Estimates from a network trained on simulations for possibly hypothetical materials (not calculations).

Calculations on β-Al0.5In0.25Ga1.25O3/β-Al1.25In0.25Ga0.5O3 on β-Al0.25In0.25Ga1.5O3(001) with an ML model of a dielectric-dependent hybrid with spin–orbit coupling (remark: this method failed a lab check) yield a band offset VBM(first layer) − VBM(second layer) of 0.29 eV.
With an ML model of a dielectric-dependent hybrid with spin–orbit coupling, we obtain for the NaSbO3/KNbxSb1−xO3 (x = 0.75) heterojunction on PrScO3(001) (remark: this method failed a lab check) a band offset VBM(first layer) − VBM(second layer) of -0.32 eV.
With an ML model of a dielectric-dependent hybrid with spin–orbit coupling, we obtain for the SrxPb1−xHfO3 (x = 0.5)/BiGaO3 heterojunction on Sr0.5Pb0.5TiO3(001) (remark: this method failed a lab check) a band offset VBM(first layer) − VBM(second layer) of -0.03 eV.
Calculations on the β-(AlxIn1−x)2O3 (x = 0.75)/β-AlInxGa1−xO3 (x = 0.5) heterojunction on β-In0.25Ga1.75O3(010) with an ML model of a dielectric-dependent hybrid with spin–orbit coupling (remark: this method failed a lab check) yield a band offset VBM(first layer) − VBM(second layer) of -0.16 eV.
Calculations on the SrTiO3/BaxSr1−xTiO3 (x = 0.5) heterojunction on BaTiO3(001) with an ML model of a dielectric-dependent hybrid with spin–orbit coupling (remark: this method failed a lab check) yield a band offset VBM(first layer) − VBM(second layer) of 0.01 eV.
Calculations on the β-(InxGa1−x)2O3 (x = 0.125)/β-(InxGa1−x)2O3 (x = 0.25) heterojunction on β-Ga2O3(010) with an ML model of a dielectric-dependent hybrid with spin–orbit coupling (remark: this method failed a lab check) yield a band offset VBM(first layer) − VBM(second layer) of -0.07 eV.
With an ML model of a dielectric-dependent hybrid with spin–orbit coupling, we obtain for the CaSnO3/CaxPb1−xZrO3 (x = 0.5) heterojunction on NdScO3(001) (remark: this method failed a lab check) a band offset VBM(first layer) − VBM(second layer) of -1.82 eV.
With an ML model of a dielectric-dependent hybrid with spin–orbit coupling, we obtain for β-Al0.75In0.25GaO3/β-Al1.5In0.25Ga0.25O3 on β-Al0.25Ga1.75O3(010) (remark: this method failed a lab check) a band offset VBM(first layer) − VBM(second layer) of 0.22 eV.
Calculations on the YxBi1−xInO3 (x = 0.5)/KxNa1−xTaO3 (x = 0.5) heterojunction on NaTaO3(001) with an ML model of a dielectric-dependent hybrid with spin–orbit coupling (remark: this method failed a lab check) yield a band offset VBM(first layer) − VBM(second layer) of 1.16 eV.
With an ML model of a dielectric-dependent hybrid with spin–orbit coupling, we obtain for KTa0.75Nb0.25O3/SrTiO3 on KTaO3(001) (remark: this method failed a lab check) a band offset VBM(first layer) − VBM(second layer) of -0.35 eV.
With an ML model of a dielectric-dependent hybrid with spin–orbit coupling, we obtain for the β-(AlxGa1−x)2O3 (x = 0.25)/β-AlInxGa1−xO3 (x = 0.5) heterojunction on β-In0.25Ga1.75O3(010) (remark: this method failed a lab check) a band offset VBM(first layer) − VBM(second layer) of 0.16 eV.
With an ML model of a dielectric-dependent hybrid with spin–orbit coupling, we obtain for the CaTixGe1−xO3 (x = 0.75)/PbSnxTi1−xO3 (x = 0.25) heterojunction on K0.5Na0.5NbO3(001) (remark: this method failed a lab check) a band offset VBM(first layer) − VBM(second layer) of -1.11 eV.